Surrogate-model predictions

When the B_C-Mg_C complex in 4H-SiC is calculated with estimated HSE06 (remark: shallow levels aren't counted), the 0/-1 thermodynamic level (from VBM) is 1.39 eV.
We ran ML-predicted r2SCAN on Cd substituting Al and migrating via a Al vacancy in charge state -4 in Al2O3 (corundum) and found that its long-range migration barrier is 2.45 eV.
We ran surrogate HSE06 on Ti on Zr's site next to W on Zr's site in monoclinic ZrO2 (remark: shallow levels aren't counted) and found that its +1/0 level, VBM-referenced is 3.48 eV.
When the nearest-neighbour configuration of one Sn atom in place of a host W atom and Si at a site normally held by W in 2H-WS2 (P63/mmc) is calculated with ML-predicted HSE06 (remark: shallow levels aren't counted), the transition level below conduction band (-1/-2) is 0.96 eV.
We ran ML-estimated r2SCAN on Ta_Ga + V_Ga complex [-3] in GaN (P63mc) (wurtzite) and found that its diffusion barrier is 2.48 eV.
We ran ML-estimated HSE06 on the Cr_i defect with one Ag atom in place of a host Si atom as its nearest neighbour in diamond cubic Si and found that its binding energy of the +1 complex is 1.03 eV.
When Ta on the Ge sublattice immediately neighbouring Hf on the Ge sublattice in alpha-quartz GeO2 is calculated with ML-HSE06, the binding energy for all-neutral constituents is 0.3 eV.
We ran surrogate HSE06 on Ge in interstitial configuration, q = +4 in bixbyite In2O3 and found that its kinetic barrier to long-range diffusion is 1.48 eV.
When substitutional N on the As site directly beside the Cl_As substitutional defect in zinc-blende GaAs is calculated with ML-HSE06 (remark: shallow levels aren't counted), the +2/+1 thermodynamic level (from VBM) is 0.88 eV.
We ran ML-estimated HSE06 on a complex of Nb at a Zn site and W on the In site in InGaZnO4 (P2/m) (an ordered alloy) (remark: shallow levels aren't counted) and found that its thermodynamic charge transition level (+6/+4) from the valence band is 1.57 eV.
When the nearest-neighbour configuration of I at a site normally held by O and C on the O sublattice in alpha-quartz SiO2 (P3221) is calculated with ML-predicted HSE06, the binding energy (positive if they attract) (Fermi level at the conduction band's bottom) is 1.66 eV.
We ran surrogate HSE06 on the Sr_Zn-Te_O pair in wurtzite ZnO and found that its complex binding energy with E_F at the valence band's top is 0.54 eV.
We ran ML-estimated HSE06 on Zr substituting for Hf adjacent to the Mn interstitial in monoclinic HfO2 and found that its binding energy, neutral complex from neutral partners is 0.08 eV.
We ran estimated HSE06 on Y on Zn's site next to a vacancy of Zn in cubic ZnTe (remark: shallow levels aren't counted) and found that its transition level above valence band (0/-1) is 0.22 eV.
We ran estimated HSE06 on the F_N substitutional defect directly beside the Si_B substitutional defect in cubic BN and found that its association energy for F_N(-2) + Si_B(-1) → F_N–Si_B(-3) is 3.89 eV.
We ran ML-predicted HSE06 on the first-neighbour pair formed by Sb on the Y sublattice and Hf at a site normally held by Y in cubic Y2O3 (Ia-3) and found that its E_B (neutral) is 0.81 eV.
When Li substituting for Sn adjacent to the Ta_Sn substitutional defect in cassiterite (SnO2) is calculated with ML-HSE06, the complex binding energy, Li_Sn(+1) + Ta_Sn(+1) → Li_Sn–Ta_Sn(+2) is 0.26 eV.
When lithium in place of one silicon atom paired with an O_N substitution in beta-Si3N4 is calculated with surrogate HSE06, the energy released by the reaction Li_Si(0) + O_N(+1) → Li_Si–O_N(+1) is 1.59 eV.
We ran ML-predicted r2SCAN on the +2 state of Ru in interstitial configuration in GaP (zinc-blende) and found that its migration enthalpy is 1.4 eV.
We ran ML-estimated r2SCAN on O on Ni moving with a neighbouring V_Ni in Ni (fcc) and found that its rate-limiting migration barrier is 1 eV.
We ran surrogate r2SCAN on Si_N bound to a nearest-neighbour N vacancy in rock-salt ZrN and found that its activation energy for migration is 4.02 eV.
When the nearest-neighbour pair of interstitial Hf and the O vacancy in HfZrO4 (Pc) (an ordered alloy) is calculated with ML-estimated HSE06 (remark: shallow levels aren't counted), the 0/-2 level relative to the VBM is 4.98 eV.
We ran surrogate HSE06 on the 1NN complex of one C atom in an interstitial position with F substituting for P in zinc-blende InP and found that its binding energy in the neutral charge state is 2.14 eV.
We ran estimated HSE06 on a Zr atom occupying a Sc site paired with a Be atom at an interstitial site in bixbyite Sc2O3 (remark: shallow levels aren't counted) and found that its E(+1/0) − E_VBM is 5.07 eV.
We ran ML-estimated r2SCAN on diffusing Ta interstitials, q = +1 in zinc-blende GaSb and found that its activation energy for migration is 1.38 eV.
When a lithium interstitial defect neighboring a vanadium interstitial defect in AlAs is calculated with ML-estimated HSE06 (remark: shallow levels aren't counted), the (2+/+) charge transition level above the VBM is 1.35 eV.
We ran ML-estimated HSE06 on Re on Ga's site next to Te on O's site in β-Ga2O3 (remark: shallow levels aren't counted) and found that its E(+3/+2) − E_VBM is 1.46 eV.
When the +2 state of Pd_Ge–V_Ge pair in germanium is calculated with estimated HSE06, the rate-limiting migration barrier is 1.18 eV.
When the first-neighbour pair formed by Li occupying one Al site and Na at a site normally held by Al in wurtzite AlN is calculated with ML-predicted HSE06, the binding energy with pair and constituents neutral is 1.46 eV.
When the nearest-neighbour configuration of the Na_i defect and interstitial C in C (Fd-3m) is calculated with surrogate HSE06, the binding energy of the 0 complex is 3.21 eV.
We ran estimated HSE06 on the +1 state of Re_La–V_La pair in hexagonal La2O3 and found that its migration barrier is 2.35 eV.
We ran estimated HSE06 on Cu on Si's site next to O on N's site in Si2N2O (Cmc21) and found that its binding energy (positive if they attract) (Cu_Si(-2) + O_N(+1) → Cu_Si–O_N(-1)) is 2.93 eV.